Estimated by a model fitted to DFT

Crystal, Functional, Ideal work of separation (W_sep) [J/m^2]
P-6m2 MoC(10-10) on Fm-3m ErSb(100), ML-estimated r²SCAN+rVV10, 2.1